Estimated by a model fitted to DFT

Within ML-predicted HSE06, the Mo-on-Zn substitution next to Ge on the Zn sublattice in wurtzite ZnO (remark: shallow levels aren't counted) is found to have a ε(+1/0) measured down from the conduction band edge of 0.02 eV.